Estimated by a model fitted to DFT

* C40 niobium digermanide (10-10)/cubic zinc gallate (110) stack: ML-r²SCAN+rVV10 (remark: this method failed a lab check: work of separation) work of separation per unit area 1.71 J/m2
* trigonal silicon nitride (10-10)/palmierite-type strontium orthovanadate (01-12) stack: ML-r²SCAN+rVV10 work of separation per unit area 2.62 J/m2
* F-43m ZnTe(110) on Fm-3m NaBr(100): ML-r²SCAN+rVV10 work of separation per unit area 0.23 J/m2
* I41/amd Mo2N(001) on Pmmn Cu3Al(021): ML-r²SCAN+rVV10 work of separation per unit area 2.78 J/m2
* orthorhombic thorium diselenide (100)/cubic aluminum antimonide (110) stack: ML-r²SCAN+rVV10 work of separation per unit area 0.45 J/m2
* AlB2-type ThNi2(10-10)/orthorhombic Zr2Se(100) stack: ML-r²SCAN+rVV10 work of separation per unit area 3.1 J/m2
* tetragonal Ba3TiS5(001)/orthorhombic potassium aurate (010) stack: ML-r²SCAN+rVV10 work of separation per unit area 0.25 J/m2
* rhombohedral KLaTe2(10-14)/orthorhombic Cs2P3(001) stack: ML-r²SCAN+rVV10 work of separation per unit area 0.19 J/m2
* calcium(001)/platinum silicide (210): ML-r²SCAN+rVV10 (remark: this method has passed no lab check, and failed one on pairs that react) interface separation energy 2.58 J/m2
* cadmium(0001)/ruthenium dioxide (101): ML-r²SCAN+rVV10 (remark: this method has passed no lab check, and failed one on pairs that react) interface separation energy 1.14 J/m2
* Cmce P(010) on Fm-3m BaS(100): ML-r²SCAN+rVV10 work of separation per unit area 0.5 J/m2
* tetragonal Ba3In2O6(001)/orthorhombic AlO2H(100) stack: ML-r²SCAN+rVV10 work of separation per unit area 0.82 J/m2